Estimates, from a fitted model

ML-estimated energy gap [eV]
Ba3Al2P4: 1.78
KLu2Br7 (P-1, No. 2): 5.31
Li0.24Cu1.76ZnSnS4: 1.48
ZnIn2Se3.4Te0.6: 1.73
Cs3Nb2PO11: 3.65
Nb0.92Ir0.08O2: 0.83
AgGaSn2Se6: 1.63
Nd3Mo(ClO2)3: 3.13